amorphous Sb43Se57; ML-r2SCAN+D3 (remark: a learned potential made the glass); energy of formation (E_form): -0.17 eV atom⁻¹
RaB2O4 (011) [P21/c]; ML-r2SCAN+rVV10; ionization potential (IP): 5.56 eV
TaCr2 on Si(110), with segregated P; ML-r2SCAN with HSE06 band edges (remark: this method failed a lab check); electron injection barrier: 0.42 eV
MgS2 [Pa-3], neutral Mg vacancy, magnesium-rich environment; ML-r2SCAN+rVV10; formation energy E_f: 5.78 eV
Ba3Sn2 [P43212], Ho-for-Sn substitution; ML-HSE (remark: further charges may be stable; 4f levels left out); (0/−1) acceptor level above the valence band: 0.48 eV
MgTi2Co2Au2Al [P-4m2]; ML-r²SCAN; bulk modulus B0: 140 GPa
La4SiBr6 [Pbam]; ML-r2SCAN+rVV10; modulus of elasticity in shear: 13.9 GPa
a-Hf–Ba–Zr–O–N (17.3 at.% Hf, 15.2 at.% Ba, 8.6 at.% Zr, 42.4 at.% O and 16.5 at.% N); ML-r2SCAN+rVV10 (remark: a learned potential made the glass); ρ: 6.84 g/cm3
RbNiPO4·6H2O [F-43m]; ML-r²SCAN; predicted bandgap energy: 3.88 eV
rhombohedral KLaS2 (10-14)/hexagonal WSe2 (0001) heterointerface; ML-r2SCAN+rVV10 with HSE06 band edges; VBO (KLaS2 relative to WSe2): -0.42 eV
Si0.90625Ge0.09375/Si heterojunction, strained to Al0.4375Ga0.5625As0.625Sb0.375 (110); ML-HSE06 with spin–orbit coupling (remark: this method failed a lab check); CBO (Si relative to Si0.90625Ge0.09375): 0.01 eV
Lu2HgSiO6 [F-43m]; ML-r2SCAN+rVV10; predicted bandgap energy: 1.71 eV
ZnPtSbO6 [P-31c], (0001) surface; ML-r²SCAN; WF: 7.06 eV
HgTi4O9 [P21/c]; ML-r²SCAN; average lattice thermal conductivity κL at 300 K without isotope scattering (Boltzmann transport equation, r2SCAN): 2.17 W m⁻¹ K⁻¹
tetragonal ZnSiAs2 (110)/cubic PbTe (110) junction; ML-r2SCAN+rVV10 (remark: this method failed a lab check); separation work: 0.49 J/m^2
Bi2O3 (01-12) [R-3c], from the bulk band edges; ML-HSE; ionization potential (IP): 5.20 eV